Output of a DFT surrogate for materials that may not exist (not simulated directly):

Crystal & Space group & Functional & Result \\
\hline
rhombohedral MgCa$_8$Sb$_6$ & R-3, #148 & ML-r²SCAN+rVV10 & stiffness coefficient c$_{13}$ 22 GPa \\
tetragonal Hf$_5$Co$_2$Ge & I4/mcm, #140 & ML-r²SCAN & cohesion energy calculated with SO coupling 5.78 eV/atom \\
tetragonal Mg$_2$Rh$_5$Si$_2$P & P4/mbm, #127 & ML-r²SCAN & bulk resistivity times mean free path along the axis where the product is largest 42.0 ×10⁻¹⁶ Ω m² \\
LaNiCuAl & R3m & ML-r²SCAN & absorptive part of the interband relative permittivity at 0.5 eV 62 \\